Predictions of a model fitted to DFT for materials that may not exist:

| Crystal | Space group | Case | Functional | Surface formation energy [J/m2] |
|---|---|---|---|---|
| Ba5Re14B10 | Fmmm | (111) surface | ML-DFT-r2SCAN | 1.17 |
| FeMo3 | P4/nmm | (112) surface | ML-DFT-r2SCAN | 2.98 |
| Hg2AsBr | Pmma | (011) surface | ML-r²SCAN+rVV10 | 0.29 |
| Cu<sub>2</sub>GeSc<sub>3</sub>(10-10) | P-3m1 | - | ML-DFT-r2SCAN | 1.46 |
| Ba<sub>4</sub>Cd<sub>3</sub>GdHg<sub>8</sub>Na<sub>2</sub>P<sub>21</sub>(11-1) | P-1 | - | ML-DFT-r2SCAN | 0.51 |
| FeTi2N3 | P21/m | (110) surface | ML-DFT-r2SCAN | 1.31 |
| CoW(102) | P4<sub>2</sub>/mmc | - | ML-DFT-r2SCAN | 3.08 |
| C<sub>5</sub>H<sub>8</sub>AgBrN<sub>2</sub>(30-1) | C2/c | - | ML-r²SCAN+rVV10 | 0.16 |